Predictions of a model fitted to DFT:

ML-HSE06 run on Ba3ZnPa2O9 (P-3m1), (0001) surface, from the bulk band edges finished: ionization potential (IP) = 5.22 eV
ML-r2SCAN run on Sr2Rh3Ga9 (C2/c), neutral Rh vacancy, Rh-rich finished: E_form = 2.44 eV
ML-r2SCAN run on Ni2TiO4 (P1, #1) finished: αV/3 at 300 K = 7.7 ppm/K
ML-r2SCAN run on Pt2Ga3 deposited on BP(110) finished: interface energy per unit area = 1.60 J m⁻²
ML-r2SCAN+rVV10 with HSE06 band edges run on Fm-3m LiCl(100) on F-43m InP(110) finished: valence band offset Ev(LiCl) − Ev(InP) = -2.76 eV
ML-r2SCAN run on Ti4Cu4Hg (P1, #1) finished: Drude plasma energy ħΩ_p = 2.28 eV
ML-r2SCAN run on V2PAu3O12(10-1) slab (P2/c, #13) finished: ionization potential (IP) = 7.45 eV
ML-r2SCAN run on amorphous Hf25.6Zr7.5Al6.3O30.3N30.3 (remark: a learned potential made the glass) finished: low-frequency dielectric constant = 23.7